Machine-learning estimates, not calculations

Task: estimate the ML-r2SCAN+rVV10 result for trigonal SiTe₂(0001)/orthorhombic ZrSi(001).
Answer: W_sep 1.6 J/m^2

Q: What does ML-r2SCAN+rVV10 give for P63/mmc Mo2GaC(0001) on I4/mmm WSi2(110)?
A: The W_sep is 5.2 J/m^2.

Q: What does ML-r2SCAN+rVV10 give for P21/m TaSe3(001) on Cmc21 Ge2ON2(110) (remark: this method failed a lab check: work of separation)?
A: The W_sep is 0.5 J/m^2.

Task: estimate the ML-r2SCAN+rVV10 result for hexagonal NiAs(10-10)/cubic MgSe(100) (remark: this method failed a lab check: work of separation).
Answer: W_sep 0.4 J/m^2

Q: What does ML-r2SCAN+rVV10 give for P63/mmc MnAs(10-10) on Pnma MgB4(100) (remark: this method failed a lab check: work of separation)?
A: The W_sep is 1.1 J/m^2.

Q: What does ML-r2SCAN+rVV10 give for hexagonal WB₂(10-12)/tetragonal PdHg(101)?
A: The W_sep is 2.6 J/m^2.

Q: What does ML-r2SCAN+rVV10 give for C2/m TaTe2(20-1) on P4/mmm CoPt(100)?
A: The W_sep is 1.7 J/m^2.

Q: What does ML-r2SCAN+rVV10 give for cubic Pd₃Sn(100)/trigonal TiS₂(0001) (remark: this method failed a lab check: work of separation)?
A: The W_sep is 1.7 J/m^2.

Q: What does ML-r2SCAN+rVV10 give for R-3c LaCuO3(01-12) on I41/amd YSi2(001)?
A: The W_sep is 6 J/m^2.

Q: What does ML-r2SCAN+rVV10 give for Fm-3m Cu(110) on Fddd TiGe2(001)?
A: The W_sep is 2.6 J/m^2.

Task: estimate the ML-r2SCAN+rVV10 result for NiAl(110) on a rock salt-structured NaF(001) substrate (remark: this method failed a lab check: a work of adhesion's change between two substrates).
Answer: W_sep 0.5 J/m^2

Q: What does ML-r2SCAN+rVV10 give for P213 PdGa(111) on Pm-3m ThRh3(111)?
A: The W_sep is 3.2 J/m^2.

Q: What does ML-r2SCAN+rVV10 give for cubic Ta(111)/tetragonal AgAlSe₂(110) (remark: this method failed a lab check: work of separation)?
A: The W_sep is 2.4 J/m^2.

Q: What does ML-r2SCAN+rVV10 give for tetragonal LaOF(100)/orthorhombic LaInO₃(100)?
A: The W_sep is 1.3 J/m^2.

Q: What does ML-r2SCAN+rVV10 give for rhombohedral Fe₂O₃(01-12)/rhombohedral MgPdF₆(01-12)?
A: The W_sep is 0.9 J/m^2.

Q: What does ML-r2SCAN+rVV10 give for Ce(001) on an anti-anatase-structured Mo₂N(100) substrate (remark: this method has passed no lab check, and failed one on pairs that react)?
A: The W_sep is 3.2 J/m^2.

Q: What does ML-r2SCAN+rVV10 give for Ga(010) on GeO2(110) (rutile structure) (remark: this method failed a lab check: a work of adhesion's change between two substrates)?
A: The W_sep is 1.5 J/m^2.

Task: estimate the ML-r2SCAN+rVV10 result for hexagonal Cd(10-10)/orthorhombic GdGaO₃(110) (remark: this method failed a lab check: work of separation).
Answer: W_sep 0.7 J/m^2

Q: What does ML-r2SCAN+rVV10 give for Pnma Ru4Si3(010) on P63mc GaN(11-20) (remark: this method failed a lab check: work of separation)?
A: The W_sep is 2.2 J/m^2.

Q: What does ML-r2SCAN+rVV10 give for rhombohedral NiS(10-11)/monoclinic MoO₂(10-1)?
A: The W_sep is 1.5 J/m^2.

Task: estimate the ML-r2SCAN+rVV10 result for orthorhombic Ga(001)/cubic SrPd₂(100).
Answer: W_sep 2.5 J/m^2

Q: What does ML-r2SCAN+rVV10 give for cubic MgAu(100)/cubic ZrRu(110)?
A: The W_sep is 2.9 J/m^2.

Q: What does ML-r2SCAN+rVV10 give for Fm-3m Au(100) on P42/mnm V8N(100)?
A: The W_sep is 4.3 J/m^2.

Task: estimate the ML-r2SCAN+rVV10 result for hexagonal Mo₂GaC(10-10)/trigonal CaO₂H₂(0001) (remark: this method failed a lab check: work of separation).
Answer: W_sep 0.3 J/m^2

Task: estimate the ML-r2SCAN+rVV10 result for cubic Cu₃Au(100)/orthorhombic ZnGeN₂(010) (remark: this method failed a lab check: work of separation).
Answer: W_sep 2.4 J/m^2

Q: What does ML-r2SCAN+rVV10 give for Fd-3m LaPt2(110) on R-3c PrAlO3(11-20) (remark: this method failed a lab check: work of separation)?
A: The W_sep is 2.1 J/m^2.

Q: What does ML-r2SCAN+rVV10 give for tetragonal TaO₂(100)/trigonal Ti₆O(0001)?
A: The W_sep is 4 J/m^2.

Q: What does ML-r2SCAN+rVV10 give for Ca(111) on an Al-terminated γ-LiAlO2-structured LiAlO₂(101) substrate (remark: this method failed a lab check: a work of adhesion's change between two substrates)?
A: The W_sep is 2.2 J/m^2.

Task: estimate the ML-r2SCAN+rVV10 result for Os(0001) on a FeB-structured TiB(101) substrate (remark: this method has passed no lab check, and failed one on pairs that react).
Answer: W_sep 4.5 J/m^2

Task: estimate the ML-r2SCAN+rVV10 result for Ir(111) on LaGaO3(120) (orthorhombic perovskite structure) (remark: this method failed a lab check: a work of adhesion's change between two substrates).
Answer: W_sep 1.6 J/m^2

Q: What does ML-r2SCAN+rVV10 give for I-42d CaGeN2(110) on P2/c LuTaO4(010)?
A: The W_sep is 1.3 J/m^2.

Q: What does ML-r2SCAN+rVV10 give for tetragonal V₃S(100)/tetragonal IrO₂(100)?
A: The W_sep is 4.9 J/m^2.